ML estimates for materials that may not exist (not simulated directly)

tetragonal SrMg8Hg3Zn4S16 (space group I-4m2) by ML-r2SCAN+rVV10 -> direction-averaged phonon thermal conductivity of the isotopically pure crystal at 300 K from the Boltzmann transport equation with r2SCAN 2.12 W/(m·K)
PrNdCl6 (space group Cmcm), at 300 K by ML-r2SCAN+rVV10 -> lattice thermal conductivity κ_l in the absence of isotopic disorder 1.99 W/(m·K)